orthorhombic Y3CrC3 (Cmcm, #63) by ML-r2SCAN -> bulk modulus of elasticity 121 GPa
triclinic Ge5H6N10O (P-1, #2) by ML-r2SCAN+rVV10 -> bulk modulus of elasticity 34 GPa
tetragonal La5NiCu4 (P4/mmm, #123) by ML-r2SCAN -> bulk modulus of elasticity 57 GPa
hexagonal HfReAs (P-62m, #189) by ML-r2SCAN -> bulk modulus of elasticity 222 GPa